Machine-learning estimates, not calculations

At the ML-estimated r2SCAN+rVV10 level, orthorhombic Sc2S3 (001) covered by B2 TlCl (110) shows a separation work of 0.88 J/m2.